Surrogate-model predictions

{"formula": "hexagonal MoC(10-10) on rhombohedral RbTbS2(10-14)", "xc": "surrogate r²SCAN+rVV10", "remark": "this method failed a lab check: work of separation", "work per unit area to separate the interface into two free surfaces [J/m2]": 0.96}
{"formula": "D03 LaMg3(110) on tetragonal CoSn2(101)", "xc": "surrogate r²SCAN+rVV10", "work per unit area to separate the interface into two free surfaces [J/m2]": 2.03}
{"formula": "tetragonal PbTiO3(210) on cubic PbS(110)", "xc": "surrogate r²SCAN+rVV10", "work per unit area to separate the interface into two free surfaces [J/m2]": 0.82}
{"formula": "F-43m AlSb(110) on P63/mmc BaNiO3(10-10)", "xc": "surrogate r²SCAN+rVV10", "work per unit area to separate the interface into two free surfaces [J/m2]": 0.42}
{"formula": "Pnma SrY2O4(001) on Pna21 MgGeN2(100)", "xc": "surrogate r²SCAN+rVV10", "work per unit area to separate the interface into two free surfaces [J/m2]": 1.84}
{"formula": "hexagonal Tc(10-11) on hexagonal MoSe2(0001)", "xc": "surrogate r²SCAN+rVV10", "remark": "this method failed a lab check: work of separation", "work per unit area to separate the interface into two free surfaces [J/m2]": 1.59}
{"formula": "fcc Pt(100) on rhombohedral ZnPdF6(01-12)", "xc": "surrogate r²SCAN+rVV10", "remark": "this method failed a lab check: work of separation", "work per unit area to separate the interface into two free surfaces [J/m2]": 1.02}
{"formula": "tetragonal TiSb2(101) on hexagonal InN(10-10)", "xc": "surrogate r²SCAN+rVV10", "remark": "this method failed a lab check: work of separation", "work per unit area to separate the interface into two free surfaces [J/m2]": 1.79}